Machine-learning estimates, not calculations

{"compound": "α-Al2O3", "system": "nearest-neighbor pair of an extra, interstitial copper atom and interstitial copper", "method": "ML-predicted HSE06", "remark": "shallow levels aren't counted", "transition level above valence band (+4/+3) [eV]": 2.1}
{"compound": "monoclinic HfO2", "system": "F_O-La_Hf complex", "method": "surrogate HSE06", "remark": "shallow levels aren't counted", "thermodynamic 0/-2 level above the valence band [eV]": 5.6}